Estimates from a network trained on simulations for real and hypothetical materials (not simulated directly)

BaB4O7 (space group Pmn21), Ba migration by the vacancy mechanism, charge: 3, path: the easiest by ML-HSE06 on a learned potential's paths -> migration barrier 2.66 eV
LiBe4P3 (space group I-4m2), Be migration by the interstitial mechanism, charge: 1, path: the easiest by ML-HSE06 on a learned potential's paths -> migration barrier 0.48 eV
RbLuS$_2$ (space group P6$_3$/mmc, No. 194), vacancy-mediated S self-diffusion, ion charge: -2, path: the easiest by ML-r²SCAN+rVV10 on a learned potential's paths -> migration barrier 1.42 eV
Cu$_5$Zn$_4$Te$_3$O$_{18}$ (space group C2/c, No. 15), Cu$_\text{i}$ diffusion, ion charge: 2, path: the easiest by ML-r²SCAN on a learned potential's paths -> migration barrier 0.79 eV
GaB7N8 (space group Cm), N migration by the vacancy mechanism, charge: -3, path: the easiest by ML-HSE06 on a learned potential's paths -> migration barrier 3.20 eV
Hf$_2$Zr$_2$Sc$_2$TiO$_{13}$ (space group Fd$\bar{3}$m, No. 227), vacancy-mediated Sc self-diffusion, ion charge: 3, path: the easiest by ML-HSE06 on a learned potential's paths -> migration barrier 2.12 eV
Te3O8(OH)2 (space group P-1), H migration by the vacancy mechanism, charge: 1, path: the easiest by ML-r²SCAN on a learned potential's paths -> migration barrier 1.27 eV
RhSnSbO$_6$ (space group Cmmm, No. 65), Rh$_\text{i}$ diffusion, ion charge: 2, path: the easiest by ML-HSE06 on a learned potential's paths -> migration barrier 1.22 eV
BaGa$_4$O$_7$ (space group C2/c, No. 15), Ba$_\text{i}$ diffusion, ion charge: 2, path: the easiest by ML-HSE06 on a learned potential's paths -> migration barrier 0.60 eV
RbHoP$_4$O$_{12}$ (space group Imm2, No. 44), vacancy-mediated Rb self-diffusion, ion charge: 2, path: the easiest by ML-HSE06 on a learned potential's paths -> migration barrier 1.05 eV
La$_5$Si$_3$ (space group P6$_3$/mcm, No. 193), vacancy-mediated La self-diffusion, path: the easiest by ML-r²SCAN on a learned potential's paths -> migration barrier 0.71 eV
Zn$_4$Te$_3$O (space group P$\bar{4}$3m, No. 215), O$_\text{i}$ diffusion, path: the easiest by ML-r²SCAN+rVV10 on a learned potential's paths -> migration barrier 0.91 eV
SrWSiN$_4$ (space group P6$_3$, No. 173), vacancy-mediated Sr self-diffusion, ion charge: 2, path: the easiest by ML-HSE06 on a learned potential's paths -> migration barrier 1.77 eV
La2O3 (space group Ia-3), La migration by the vacancy mechanism, charge: 3, path: the easiest by ML-r²SCAN on a learned potential's paths -> migration barrier 2.15 eV
Tl$_2$AuSc (space group Cmcm, No. 63), vacancy-mediated Tl self-diffusion, ion charge: 1, path: the easiest by ML-HSE06 on a learned potential's paths -> migration barrier 0.32 eV
Sr$_3$Ge$_2$O$_7$ (space group P$\bar{1}$, No. 2), vacancy-mediated O self-diffusion, ion charge: -2, path: the easiest by ML-r²SCAN on a learned potential's paths -> migration barrier 0.58 eV